Surrogate-model predictions

ML-r2SCAN+rVV10 gives P-3m1 Ni2In3(0001) on Fm-3m Mg2Ge(111) (remark: this method failed a lab check: work of separation) a work of separation of 1.9 J/m².
ML-r2SCAN+rVV10 predicts that the tetragonal CoSn2(101)/cubic LiGa(110) interface has a work of separation of 1.3 J/m².
ML-r2SCAN+rVV10 predicts that the hexagonal YbSi2(10-11)/cubic PrPt2(110) interface has a work of separation of 2.9 J/m².
ML-r2SCAN+rVV10 predicts that P63/mmc Co(10-10) on I-42d AgAlTe2(101) (remark: this method failed a lab check: work of separation) has a work of separation of 1.7 J/m².
ML-r2SCAN+rVV10 gives P63/mmc Mg(10-10) on R-3m B6As(10-11) (remark: this method failed a lab check: work of separation) a work of separation of 2.6 J/m².
ML-r2SCAN+rVV10 gives the tetragonal WSi2(001)/cubic Li(100) interface a work of separation of 2.4 J/m².
ML-r2SCAN+rVV10 predicts that the hexagonal WC(10-10)/monoclinic NdS2(010) interface (remark: this method failed a lab check: work of separation) has a work of separation of 1.5 J/m².
ML-r2SCAN+rVV10 gives the cubic PrMg(110)/orthorhombic RuSb2(110) interface (remark: this method failed a lab check: work of separation) a work of separation of 2 J/m².
ML-r2SCAN+rVV10 gives the tetragonal Hf2Si(001)/hexagonal MoP(10-10) interface a work of separation of 4.4 J/m².
ML-r2SCAN+rVV10 gives the orthorhombic CuSe2(101)/hexagonal Ru(10-10) interface a work of separation of 3.2 J/m².
ML-r2SCAN+rVV10 gives Pm-3m ZrIr3(110) on P-6m2 WC(10-10) a work of separation of 5.3 J/m².
ML-r2SCAN+rVV10 predicts that the cubic LaH2(110)/hexagonal ZrB2(10-11) interface has a work of separation of 1.5 J/m².
ML-r2SCAN+rVV10 predicts that Pm-3m LiTl(110) on P-3m1 CaMg2Bi2(10-11) (remark: this method failed a lab check: work of separation) has a work of separation of 0.7 J/m².
ML-r2SCAN+rVV10 predicts that the orthorhombic BaPd(010)/hexagonal SrPd5(10-10) interface has a work of separation of 2.2 J/m².
ML-r2SCAN+rVV10 predicts that the orthorhombic Ag2SeO4(001)/cubic PbSe(100) interface has a work of separation of 0.7 J/m².
ML-r2SCAN+rVV10 gives the monoclinic Cu6Sn5(110)/cubic Ni(111) interface a work of separation of 2.9 J/m².
ML-r2SCAN+rVV10 gives the orthorhombic SrV2O6(100)/cubic PbS(111) interface a work of separation of 0.3 J/m².
ML-r2SCAN+rVV10 predicts that P21/c Pd7Se2(001) on P6/mmm YCu5(10-10) has a work of separation of 3.3 J/m².
ML-r2SCAN+rVV10 predicts that the hexagonal WS2(0001)/rhombohedral KLaO2(0001) interface has a work of separation of 0.3 J/m².
ML-r2SCAN+rVV10 predicts that R3m InSe(0001) on F-43m BAs(110) has a work of separation of 0.3 J/m².
ML-r2SCAN+rVV10 gives the orthorhombic IrSi(011)/cubic CoAl(100) interface a work of separation of 4.6 J/m².
ML-r2SCAN+rVV10 predicts that P-3m1 ZrTe2(0001) on Cmcm BaZnOS(011) (remark: this method failed a lab check: work of separation) has a work of separation of 0.4 J/m².
ML-r2SCAN+rVV10 predicts that the tetragonal Nb5Te4(110)/tetragonal FeF2(101) interface (remark: this method failed a lab check: work of separation) has a work of separation of 1 J/m².
ML-r2SCAN+rVV10 gives the tetragonal Mo5Si3(110)/cubic Ni3Si(110) interface a work of separation of 5.2 J/m².